Approximate values from a learned model for real and hypothetical materials (not calculations).

ML-HSE06 + spin-orbit coupling run on interface of In₀.₁₂₅Al₀.₈₇₅As₀.₃₁₂₅P₀.₆₈₇₅ with InSb grown on GaAs₀.₈₁₂₅P₀.₁₈₇₅(001) (remark: this method failed a lab check) finished: valence band offset of the first layer with respect to the second layer = -2.1 eV
ML-HSE06 + spin-orbit coupling run on interface of In₀.₀₆₂₅Ga₀.₉₃₇₅As₀.₆₈₇₅Sb₀.₃₁₂₅ with InGaAs (In fraction 0.625) grown on InP(001) (remark: this method failed a lab check) finished: valence band offset of the first layer with respect to the second layer = 0.3 eV
ML-HSE06 + spin-orbit coupling run on interface of AlGaSb (Al fraction 0.3125) with AlAs grown on GaSb(001) (remark: this method failed a lab check) finished: valence band offset of the first layer with respect to the second layer = 0.7 eV
ML-HSE06 + spin-orbit coupling run on interface of CdTe with ZnCdTe (Zn fraction 0.125) grown on CdTe(110) (remark: this method failed a lab check) finished: valence band offset of the first layer with respect to the second layer = 0.0 eV
ML-HSE06 + spin-orbit coupling run on AlN/In0.0625Ga0.9375N on ZnO(0001) (remark: this method failed a lab check) finished: valence band offset of the first layer with respect to the second layer = -0.5 eV
ML-HSE06 + spin-orbit coupling run on interface of Hg₀.₃₇₅Cd₀.₆₂₅Se₀.₆₂₅Te₀.₃₇₅ with CdMgTe (Cd fraction 0.25) grown on GaSb(110) (remark: this method failed a lab check) finished: valence band offset of the first layer with respect to the second layer = 0.2 eV
ML-HSE06 + spin-orbit coupling run on interface of GaN with Mg₀.₃₁₂₅Cd₀.₀₆₂₅Zn₀.₆₂₅O grown on GaN(0001) (remark: this method failed a lab check) finished: valence band offset of the first layer with respect to the second layer = 0.2 eV
ML-HSE06 + spin-orbit coupling run on In0.5625Ga0.4375P/In0.6875Al0.1875Ga0.125As on InAs0.0625P0.9375(110) (remark: this method failed a lab check) finished: valence band offset of the first layer with respect to the second layer = -0.3 eV
ML-HSE06 + spin-orbit coupling run on interface of InGaAs (In fraction 0.75) with InAlSb (In fraction 0.125) grown on GaSb(001) (remark: this method failed a lab check) finished: valence band offset of the first layer with respect to the second layer = -0.2 eV
ML-HSE06 + spin-orbit coupling run on interface of In₀.₅Al₀.₀₆₂₅Ga₀.₄₃₇₅As with MgSeTe (Te fraction 0.25) grown on Al₀.₆₂₅Ga₀.₃₇₅As₀.₄₃₇₅Sb₀.₅₆₂₅(001) (remark: this method failed a lab check) finished: valence band offset of the first layer with respect to the second layer = 1.1 eV
ML-HSE06 + spin-orbit coupling run on interface of GaAs with AlGaAs (Al fraction 0.5625) grown on Cd₀.₆₂₅Mg₀.₃₇₅S(110) (remark: this method failed a lab check) finished: valence band offset of the first layer with respect to the second layer = 0.3 eV
ML-HSE06 + spin-orbit coupling run on Al0.4375Ga0.5625As0.625P0.375/AlAs on InAs(001) (remark: this method failed a lab check) finished: valence band offset of the first layer with respect to the second layer = 0.3 eV
ML-HSE06 + spin-orbit coupling run on interface of InAsP (P fraction 0.6875) with In₀.₈₇₅Al₀.₁₂₅As₀.₄₃₇₅P₀.₅₆₂₅ grown on GaSb(001) (remark: this method failed a lab check) finished: valence band offset of the first layer with respect to the second layer = 0.0 eV
ML-HSE06 + spin-orbit coupling run on interface of ZnMgTe (Zn fraction 0.5625) with In₀.₈₇₅Al₀.₁₂₅As₀.₀₆₂₅P₀.₉₃₇₅ grown on CdSe₀.₆₈₇₅Te₀.₃₁₂₅(001) (remark: this method failed a lab check) finished: valence band offset of the first layer with respect to the second layer = -0.2 eV
ML-HSE06 + spin-orbit coupling run on interface of InGaP (In fraction 0.3125) with GaPSb (Sb fraction 0.3125) grown on Ge(110) (remark: this method failed a lab check) finished: valence band offset of the first layer with respect to the second layer = -0.6 eV
ML-HSE06 + spin-orbit coupling run on interface of Zn₀.₅₆₂₅Cd₀.₀₆₂₅Mg₀.₃₇₅S₀.₁₂₅Te₀.₈₇₅ with AlGaSb (Al fraction 0.375) grown on InAs(001) (remark: this method failed a lab check) finished: valence band offset of the first layer with respect to the second layer = -1.0 eV
ML-HSE06 + spin-orbit coupling run on interface of InGaAs (In fraction 0.4375) with AlGaSb (Al fraction 0.1875) grown on GaSb(001) (remark: this method failed a lab check) finished: valence band offset of the first layer with respect to the second layer = -0.3 eV
ML-HSE06 + spin-orbit coupling run on interface of InAlP (In fraction 0.75) with InGaAs (In fraction 0.3125) grown on GaAs(001) (remark: this method failed a lab check) finished: valence band offset of the first layer with respect to the second layer = -0.6 eV
ML-HSE06 + spin-orbit coupling run on interface of Cd₀.₀₆₂₅Mg₀.₉₃₇₅Se₀.₆₈₇₅Te₀.₃₁₂₅ with In₀.₁₈₇₅Al₀.₇₅Ga₀.₀₆₂₅As₀.₁₈₇₅Sb₀.₈₁₂₅ grown on InAs(110) (remark: this method failed a lab check) finished: valence band offset of the first layer with respect to the second layer = -1.6 eV
ML-HSE06 + spin-orbit coupling run on interface of GaAsSb (Sb fraction 0.8125) with In₀.₂₅Ga₀.₇₅As₀.₅Sb₀.₅ grown on InP(001) (remark: this method failed a lab check) finished: valence band offset of the first layer with respect to the second layer = 0.2 eV
ML-HSE06 + spin-orbit coupling run on interface of GaAsSb (Sb fraction 0.125) with In₀.₀₆₂₅Al₀.₃₇₅Ga₀.₅₆₂₅As grown on InP(110) (remark: this method failed a lab check) finished: valence band offset of the first layer with respect to the second layer = 0.3 eV
ML-HSE06 + spin-orbit coupling run on interface of CdS with InAsP (P fraction 0.625) grown on GaSb(001) (remark: this method failed a lab check) finished: valence band offset of the first layer with respect to the second layer = -1.0 eV
ML-HSE06 + spin-orbit coupling run on Sn/AlAs0.5625P0.4375 on Si0.59Ge0.41(001) (remark: this method failed a lab check) finished: valence band offset of the first layer with respect to the second layer = 1.5 eV
ML-HSE06 + spin-orbit coupling run on Zn0.6875Cd0.3125Se/In0.125Al0.375Ga0.5As on Zn0.875Cd0.125Se(001) (remark: this method failed a lab check) finished: valence band offset of the first layer with respect to the second layer = -0.7 eV